According to ML-r2SCAN meta-GGA, Pt$_{6}$Ba$_{2}$TeSb in #166 has a hyperbolic window width of 0.00 eV.

At the ML-r2SCAN meta-GGA level, GaIrRuZr in #119 shows a hyperbolic window width of 0.00 eV.

At the ML-r2SCAN meta-GGA level, Pb$_{7}$Pt$_{4}$Na$_{4}$Rb in #129 shows a hyperbolic window width of 0.00 eV.

According to ML-r2SCAN meta-GGA, Ir$_{7}$Zn$_{3}$Sc$_{9}$Zr$_{3}$ in #2 has a hyperbolic window width of 0.00 eV.

According to ML-r2SCAN meta-GGA, MnMg2In8 in C2/m has a hyperbolic window width of 0.00 eV.

At the ML-r2SCAN meta-GGA level, ZnZr$_{3}$ in #14 shows a hyperbolic window width of 0.00 eV.

According to ML-r2SCAN meta-GGA, Mo$_{3}$CoBeSc$_{8}$Li$_{3}$N$_{4}$ in #12 has a hyperbolic window width of 0.00 eV.

According to ML-r2SCAN meta-GGA, IrNiMg6 in P-4m2 has a hyperbolic window width of 0.00 eV.

At the ML-r2SCAN meta-GGA level, Ca2Pd4K3 in Cmce shows a hyperbolic window width of 0.00 eV.

According to ML-r2SCAN meta-GGA, Al$_{2}$Mo$_{3}$Ge$_{4}$ in #5 has a hyperbolic window width of 0.00 eV.

At the ML-r2SCAN meta-GGA level, AlSc$_{2}$La$_{2}$ in #65 shows a hyperbolic window width of 0.00 eV.

At the ML-r2SCAN meta-GGA level, InAg$_{2}$Ca$_{2}$ in #127 shows a hyperbolic window width of 0.00 eV.

At the ML-r2SCAN meta-GGA level, Sn$_{2}$PdSr$_{2}$ in #12 shows a hyperbolic window width of 0.00 eV.

According to ML-r2SCAN meta-GGA, Pd$_{8}$Ba$_{2}$As in #38 has a hyperbolic window width of 0.00 eV.

At the ML-r2SCAN meta-GGA level, HfZn5 in P2/m shows a hyperbolic window width of 0.00 eV.

At the ML-r2SCAN meta-GGA level, CaNi2As2 in I4/mmm shows a hyperbolic window width of 0.00 eV.